Estimated by a model fitted to DFT

P63/mmc Ta4AlC3(0001) on I4/mmm NbPd3(001) by ML-r2SCAN+rVV10 => work of separation 5.2 J/m²
Pm-3m HoHg(100) on Fm-3m Pd(111) by ML-r2SCAN+rVV10 => work of separation 4.4 J/m²
Fm-3m Pd(100) on Fd-3m LaMg2(100) by ML-r2SCAN+rVV10 => work of separation 3.9 J/m²
Zn(10-10)/body-centered cubic W(100) by ML-r2SCAN+rVV10 => work of separation 3.6 J/m²
TiSi2(001) (Cmcm)/Bi2O2Se(112) by ML-r2SCAN+rVV10 (remark: this method failed a lab check: work of separation) => work of separation 1.1 J/m²
W5Si3(100)/TaP(001) by ML-r2SCAN+rVV10 => work of separation 4.6 J/m²
LiGa(110)/LiI(100) by ML-r2SCAN+rVV10 (remark: this method failed a lab check: work of separation) => work of separation 0.4 J/m²
Sn(110)/TiAl(101) by ML-r2SCAN+rVV10 => work of separation 2.1 J/m²